Estimates, from a fitted model

Columns: ML-estimated melting temperature [kelvin]; ML-estimated thermal conductivity [W/(m K)]; ML-estimated enthalpy of formation from the elements [eV atom⁻¹]; ML-estimated Young's modulus [gigapascals]
InIr | 1753 34 -0.20 134
S19Sb10 | 816 1.9 -0.26 41.6
CoAl2Te3I | 1084 1.6 -0.51 34.6
F18La2Si3 | 785 2.5 -3.81 64
CaP | 1697 4.0 -1.23 83
MnIr2O4 | 1906 10 -1.19 149
HgRu3I11 | 653 0.65 -0.24 22.2
TbSc | 1547 11 -0.10 65
SI | 350 1.4 0.05 13.7
AsPbSe3 | 806 0.63 -0.28 37.4
CuI2 | 649 1.5 -0.23 22.9
Yb0.4Y0.6 | 1187 2.7 -0.02 33.7
NdTeICl2 | 868 0.67 -1.68 30.1
AgBi(TlSe3)2 | 761 0.40 -0.23 36.5
BaTi6Al2 | 1556 4.2 -0.17 99
CsEuPS3 | 1105 1.0 -1.44 32.3
Cs3PtBr5 | 825 0.46 -1.52 14.5
Cd(BrO3)2 | 617 1.7 -0.33 37.7
ZnCo | 1321 44 -0.11 161
K3TbI6 | 898 0.60 -1.67 14.5
Li3Mg | 511 67 -0.03 14.0
Pr26Co8In9 | 968 0.79 -0.36 56
Ta12Ti3Mo2Ru | 2283 15 -0.12 197
Ag5Pt | 1293 240 -0.02 114